* non-crystalline Al0.49Sc0.3Si0.21O1.38N0.15: ML-r2SCAN+rVV10 (remark: a learned potential made the glass) ρ 3.19 g/cm³